Estimates for ideal, clean interfaces

{"compound": "HoRh(110)/hexagonal NbN(10-10) stack", "method": "ML-estimated r2SCAN+rVV10", "work per unit area to separate the interface into two free surfaces [J/m²]": 2.93}
{"compound": "TiH2(112)/rhombohedral LaAlO3(10-14) stack", "method": "ML-estimated r2SCAN+rVV10", "remark": "this method failed a lab check: work of separation", "work per unit area to separate the interface into two free surfaces [J/m²]": 1.93}
{"compound": "CoGa3(001)/hexagonal C(0001) stack", "method": "ML-estimated r2SCAN+rVV10", "work per unit area to separate the interface into two free surfaces [J/m²]": 0.35}
{"compound": "Os(0001)/TiO2(101) (P4_2/mnm) stack", "method": "ML-estimated r2SCAN+rVV10", "remark": "this method failed a lab check: work of separation", "work per unit area to separate the interface into two free surfaces [J/m²]": 1.96}
{"compound": "Ni5Ge3(100)/NaCl(110) stack", "method": "ML-estimated r2SCAN+rVV10", "remark": "this method failed a lab check: work of separation", "work per unit area to separate the interface into two free surfaces [J/m²]": 0.72}
{"compound": "Pd2Si(11-21)/Nb5Ge3(110) stack", "method": "ML-estimated r2SCAN+rVV10", "work per unit area to separate the interface into two free surfaces [J/m²]": 3.57}
{"compound": "RhTe(10-10)/GdScO3(001) stack", "method": "ML-estimated r2SCAN+rVV10", "remark": "this method failed a lab check: work of separation", "work per unit area to separate the interface into two free surfaces [J/m²]": 0.87}
{"compound": "TiSi2(111) (Fddd)/Al(111) stack", "method": "ML-estimated r2SCAN+rVV10", "work per unit area to separate the interface into two free surfaces [J/m²]": 1.86}
{"compound": "NbIr3(100)/Sr4P2O(001) stack", "method": "ML-estimated r2SCAN+rVV10", "remark": "this method failed a lab check: work of separation", "work per unit area to separate the interface into two free surfaces [J/m²]": 1.96}
{"compound": "Ga(010) on a TiSi-terminated Ti5Si3(10−11) substrate", "method": "ML-estimated r2SCAN+rVV10", "remark": "this method has passed no lab check, and failed one on pairs that react", "reversible work per unit area to separate the interface into two free surfaces [J/m²]": 2.8}
{"compound": "Ba(110) on a baddeleyite-type HfO2(111) substrate", "method": "ML-estimated r2SCAN+rVV10", "remark": "this method failed a lab check: a work of adhesion's change between two substrates", "reversible work per unit area to separate the interface into two free surfaces [J/m²]": 0.89}
{"compound": "Fm-3m ErSb(100) on Pm-3m Ni3Si(111)", "method": "ML-estimated r2SCAN+rVV10", "work per unit area to separate the interface into two free surfaces [J/m²]": 2.27}